Calculated results with some random noise added

When substitutional Al on the Ge site adjacent to Ga substituting for Ge in argutite (GeO2) is calculated with approximate HSE06, the ε(-1/-2) above the valence band maximum is 0.66 eV.

We ran approximate HSE06 on a complex of substitutional Cl on the C sublattice and Si substituting for C in 4H-SiC and found that its defect-pair binding energy for Cl_C(-1) + Si_C(0) → Cl_C–Si_C(-1) is 0.19 eV.

When C on S's site next to O on S's site in bulk 2H-MoS2 is calculated with approximate HSE06 (remark: C_S–O_S(-1) has its parts in two layers), the binding energy at E_F = the conduction band's bottom is -0.52 eV.

When migration of interstitial Mn in Y2O3 (space group Ia-3) (bixbyite, charge +3, unpaired electrons: 4) is calculated with approximate r2SCAN (remark: r2SCAN's barrier changed by -0.33 eV from the smaller supercell to the larger, so it may not be converged in the cell's size), the diffusion barrier (in all three dimensions) is 1.41 eV.

When interstitial H in the first coordination shell of the H interstitial in theta-Al2O3 (space group C2/m) is calculated with approximate HSE06, the complex binding energy, H_i(-1) + H_i(+1) → H_i–H_i(0) is 1.05 eV.

When Ca in interstitial configuration in charge state +2 in germanium is calculated with approximate r2SCAN, the migration enthalpy (in all three dimensions) is 1.71 eV.

We ran approximate HSE06 on a nearest-neighbor pair of C substituting for Si and substitutional B on the Si sublattice in SiGe, ordered as zinc blende (the real alloy is random) (remark: B_Si–C_Si(-1) can rearrange into a lower defect; B_Si(-1) can rearrange into a lower defect; C_Si(0) can rearrange into a lower defect) and found that its complex binding energy with E_F at the conduction band's bottom is -0.17 eV.

We ran approximate HSE06 on one Hf atom in place of a host Si atom in the first coordination shell of C substituting for Si in β-Si3N4 and found that its charge transition level (+1/0) below the conduction band minimum is 5.19 eV.

We ran approximate HSE06 on mobile interstitial Hf with charge +1 in AlAs (zinc-blende, unpaired electrons: 3) (remark: If the spin changes on the way, to 1 unpaired electrons, the barrier in r2SCAN could be as low as 1.39 eV) and found that its kinetic barrier to long-range diffusion (in all three dimensions) is 1.99 eV.

When Mg occupying one In site directly beside Al substituting for In in bixbyite In2O3 is calculated with approximate HSE06 (remark: the host may rearrange around Al_In–Mg_In(+2); the host may rearrange around Mg_In(+1)), the binding energy (positive if they attract) (Fermi level at the host's own trapped hole's level) is 0.37 eV.

We ran approximate HSE06 on the Si_Hf–V_Hf complex [-4] in HfO2 (monoclinic) and found that its migration enthalpy (along [1 -1 -1]) is 5.07 eV.

We ran approximate HSE06 on a vacancy left by a missing B atom and the Si-on-B substitution side by side in h-BN (space group P63/mmc) (remark: Si_B–v_B(+1) has rearranged away from the named sites) and found that its energy of the +1/0 transition above the valence band top is 1.33 eV.

When Na on Zn's site next to a vacancy of Zn in zinc-blende ZnS (space group F-43m) is calculated with approximate HSE06 (remark: Na_Zn–v_Zn can rearrange into a lower defect), the ε(-1/-3) measured down from the conduction band edge is 1.36 eV.

When a V_W vacancy in 2H-WSe2 is calculated with approximate HSE06, the energy of the -2/-3 transition above the valence band top is 1.13 eV.

When the K interstitial in charge state +1 in zinc-blende ZnTe is calculated with approximate r2SCAN (remark: The lowest form's or the saddle's largest moves, in the smaller cell and then in HSE06, add up to over 0.8 Å, so HSE06's value is less sure), the migration barrier (in all three dimensions) is 0.89 eV.

When migration of interstitial silicon in InP (space group F-43m) (zinc-blende, charge +2) is calculated with approximate HSE06, the hopping barrier for long-range diffusion (in all three dimensions) is 1.65 eV.

We ran approximate HSE06 on the Si_Hf-V_Zr pair in HfZrO4 (space group Pc) (an ordered alloy) (remark: Si_Hf–v_Zr(0) can rearrange into a lower defect; the host may rearrange around Si_Hf–v_Zr(0); Si_Hf–v_Zr can rearrange into a lower defect; v_Zr(0) can rearrange into a lower defect; the host may rearrange around v_Zr(0); v_Zr can rearrange into a lower defect) and found that its complex binding energy, Si_Hf(0) + v_Zr(0) → Si_Hf–v_Zr(0) is 0.22 eV.

When the nearest-neighbour configuration of Zn at a site normally held by Ga and Zn substituting for Ga in β-Ga2O3 (space group C2/m) is calculated with approximate HSE06, the equilibrium binding energy at the conduction band's bottom is -0.38 eV.

When nitrogen replacing an oxygen atom beside substitutional carbon on the oxygen sublattice in α-quartz SiO2 is calculated with approximate HSE06 (remark: C_O–N_O(-1) has rearranged away from the named sites; C_O–N_O(-1) may not be converged), the binding energy (positive if they attract) (C_O(0) + N_O(-1) → C_O–N_O(-1)) is 1.12 eV.

When a complex of a Ge atom occupying a La site and Si substituting for La in A-La2O3 is calculated with approximate HSE06, the energy gain upon Ge_La(-1) + Si_La(+1) → Ge_La–Si_La(0) is 0.76 eV.

We ran approximate r2SCAN on Hf on interstitial sites in charge state 0 in diamond and found that its diffusion barrier (in all three dimensions) is 3 eV.

We ran approximate r2SCAN on Pt migration by the vacancy mechanism in W (space group Im-3m) (bcc, on W's site, paired with a vacancy of W) and found that its kinetic barrier to long-range diffusion (in all three dimensions) is 1.53 eV.

When a vacant N site beside O substituting for N in wurtzite AlN is calculated with approximate HSE06 (remark: O_N–v_N(+4) may not be converged), the fixed-charge binding energy for O_N(+1) + v_N(+3) → O_N–v_N(+4) is -1.46 eV.

We ran approximate HSE06 on Au on Si's site next to P on Si's site in diamond cubic Si and found that its reaction energy gain for Au_Si(0) + P_Si(+1) → Au_Si–P_Si(+1) is 0.88 eV.